crystal	functional	remark	formation energy [eV/atom]
glassy (SiO2)0.802(B2O3)0.102(Ta2O5)0.096	ML-r2SCAN+rVV10	a learned potential made the glass	-2.90
glassy (SnO2)0.43(ZnO)0.29(MgO)0.28	ML-r2SCAN+rVV10	a learned potential made the glass	-1.99
glassy Al0.66Hf0.34O0.979N0.461	ML-r2SCAN+rVV10	a learned potential made the glass	-2.73
melt-quenched amorphous Cu69Ta13B18 (at.%)	ML-r²SCAN	a learned potential made the glass	0.06
glassy (Al2O3)0.65(Nb2O5)0.2(La2O3)0.15	ML-r2SCAN+rVV10	a learned potential made the glass	-3.24
glassy Zn13Ge59Se28 (at.%)	ML-r2SCAN+rVV10	a learned potential made the glass	-0.07
melt-quenched amorphous Co45Fe19B36 (at.%)	ML-r²SCAN	a learned potential made the glass	-0.04
glassy (In2O3)0.46(SiO2)0.54	ML-r2SCAN+rVV10	a learned potential made the glass	-2.25
melt-quenched amorphous In45Ta40Si7P8 (at.%)	ML-r2SCAN+rVV10	a learned potential made the glass	0.07
melt-quenched amorphous Mo79Al15Cu6 (at.%)	ML-r²SCAN	a learned potential made the glass	0.21
glassy Hf0.87Al0.13O0.774N0.774	ML-r2SCAN+rVV10	a learned potential made the glass	-2.64
amorphous W46In40Ga8Sn6 oxide	ML-r2SCAN+rVV10	a learned potential made the glass	-2.07